Crystal; Symmetry; Functional; Result
Ba2RuCr6; P-3m1, no. 164; ML-r2SCAN meta-GGA; reflectance (450 nm) 47 %
sodium cadmium phosphate; Pnma, no. 62; ML-r2SCAN meta-GGA; bulk over shear modulus 2.2